Crystal, Symmetry, Theory, low-frequency dielectric constant
Zn4MnSe5, I-4, ML-r²SCAN and r²SCAN+rVV10, 9
Y4P2Se2S, C2/m, ML-r2SCAN, 18
C6H9BrINO, P21/c, ML-r2SCAN, 4.6
sodium metaantimonate (NaSbO3), R-3c, ML-r²SCANh, 12